Ga5SiO4 in #123 by ML-r²SCAN => predicted band gap 0.0 eV
GaS(0001) [P63/mmc] with a RbBr(110) [Fm-3m] overlayer by ML-r2SCAN+rVV10 with HSE06 band edges => ΔE_v (film relative to the substrate) -0.5 eV